Rough figures, taken from calculations and perturbed at random

Task: estimate the approximate HSE06 result for a complex of an As atom occupying a Si site and a Sn atom occupying a Si site in α-quartz SiO2 [P3221] (remark: the host may rearrange around As_Si–Sn_Si(-1)).
Answer: thermodynamic charge transition level (+1/-1) from the valence band 4.41 eV

Q: What does approximate HSE06 give for a single Ge atom replacing Si and an extra C atom between lattice sites side by side in diamond cubic Si [Fd-3m]?
A: The binding energy for all-neutral constituents is 0.11 eV.

Q: What does approximate HSE06 give for a vacant O site paired with an empty O lattice site at nearest-neighbour distance in theta-Al2O3 (remark: v_O–v_O(+4) has rearranged away from the named sites; v_O–v_O(+4) may not be converged)?
A: The association energy for v_O(+2) + v_O(+2) → v_O–v_O(+4) is -0.72 eV.

Task: estimate the approximate HSE06 result for a vacancy on the N site beside a Ga vacancy in wurtzite GaN.
Answer: location of ε(0/-1) above the valence band edge 1.75 eV

Q: What does approximate HSE06 give for Mg occupying one Hf site next to Ti at a site normally held by Hf in polar orthorhombic HfO2 (remark: the host may rearrange around Mg_Hf–Ti_Hf(+1); a lower state of Mg_Hf–Ti_Hf(+1) may be missing; the host may rearrange around Mg_Hf–Ti_Hf(0))?
A: The transition level above valence band (+1/0) is 1.34 eV.

Task: estimate the approximate HSE06 result for Be on Al's site next to a vacancy of Al in 2H-AlN (remark: Be_Al–v_Al(-4) may not be converged; Be_Al–v_Al can rearrange into a lower defect; v_Al can rearrange into a lower defect).
Answer: complex binding energy with E_F at the conduction band's bottom -1.47 eV

Task: estimate the approximate DFT-HSE06 result for vanadium substituting for Si paired with Al substituting for Si in 4H-SiC.
Answer: binding energy (positive if they attract) (Al_Si(-1) + vanadium_Si(-1) → Al_Si–vanadium_Si(-2)) -0.04 eV

Q: What does approximate HSE06 give for F substituting for O paired with an extra, interstitial O atom in monoclinic Ga2O3 (remark: the host may rearrange around F_O–O_i(+2); the host may rearrange around F_O–O_i(+1))?
A: The position of the +2/+1 level above the VBM is 0.54 eV.